Properties predicted by machine learning for real and hypothetical materials (not first-principles results):

Ba6CuAgAu [#166]; ML-r2SCAN meta-GGA; intraband plasma frequency 2.25 eV
Ba2Rh2Au [Fdd2]; ML-r2SCAN meta-GGA; intraband plasma frequency 2.14 eV
V2N [Pnma]; ML-r2SCAN meta-GGA; intraband plasma frequency 3.87 eV
Y3NbAl3Zn5Pt6 [#35]; ML-r2SCAN meta-GGA; intraband plasma frequency 3.02 eV
Fr3Ru2Sb3 [#11]; ML-r2SCAN meta-GGA; intraband plasma frequency 1.45 eV
Y4Os3Pd [#25]; ML-r²SCAN, from the Fermi surface; ⟨ħω_p⟩ 2.89 eV
BaFe2GaGe [#129]; ML-r2SCAN meta-GGA; intraband plasma frequency 2.32 eV
Li11LaGaSiP4 [#6]; ML-r2SCAN meta-GGA; intraband plasma frequency 1.92 eV
Ta2TeS5 [P-43m]; ML-r²SCAN+rVV10; intraband plasma frequency 1.42 eV
ScPtZnSn [F-43m]; ML-r2SCAN meta-GGA; intraband plasma frequency 5.38 eV
V3W [R-3m]; ML-r2SCAN meta-GGA; intraband plasma frequency 4.96 eV
Zr4PbNSe2 [#63]; ML-r²SCAN+rVV10; intraband plasma frequency 2.86 eV
Hf3IrSi2 [#15]; ML-r2SCAN meta-GGA; intraband plasma frequency 2.49 eV
DyLa3 [Im-3m]; ML-r2SCAN meta-GGA; intraband plasma frequency 3.86 eV
BaCu2Ga2 [C2/c]; ML-r2SCAN meta-GGA; intraband plasma frequency 2.80 eV
La2CuAl2 [#12]; ML-r2SCAN meta-GGA; intraband plasma frequency 2.45 eV
Mg2RhAu [#123]; ML-r2SCAN meta-GGA; intraband plasma frequency 5.66 eV
Ca2TiPt4Si3 [P-4m2]; ML-r2SCAN meta-GGA; intraband plasma frequency 2.95 eV
HfCoNiGa [#216]; ML-r2SCAN meta-GGA; intraband plasma frequency 2.91 eV
La12Ag4BIrPd9 [#123]; ML-r²SCAN, from the Fermi surface; ⟨ħω_p⟩ 3.72 eV
La2Rh2AsPO2 [#31]; ML-r2SCAN meta-GGA; intraband plasma frequency 3.00 eV
Y2InC [#194]; ML-r2SCAN meta-GGA; intraband plasma frequency 3.46 eV
BaNi2SnAs [#107]; ML-r2SCAN meta-GGA; intraband plasma frequency 4.12 eV
Hf2AsTe2 [#166]; ML-r²SCAN+rVV10; intraband plasma frequency 3.60 eV
SiNi2BPd2 [P4/mmm]; ML-r2SCAN meta-GGA; intraband plasma frequency 4.33 eV
In3Mn2Al2 [#166]; ML-r2SCAN meta-GGA; intraband plasma frequency 4.19 eV
Y3Ni8Zn [#147]; ML-r2SCAN meta-GGA; intraband plasma frequency 2.37 eV
Sc2SbS [#62]; ML-r2SCAN meta-GGA; intraband plasma frequency 2.07 eV
Hf6Zr6ZnBi4Te [#147]; ML-r2SCAN meta-GGA; intraband plasma frequency 2.41 eV
Nb7V21Ru14Pt7Au [#156]; ML-r2SCAN meta-GGA; intraband plasma frequency 2.37 eV
Co3FeP4 [Pm]; ML-r2SCAN meta-GGA; intraband plasma frequency 2.83 eV
CaMg2Au4Al [R-3m]; ML-r2SCAN meta-GGA; intraband plasma frequency 5.97 eV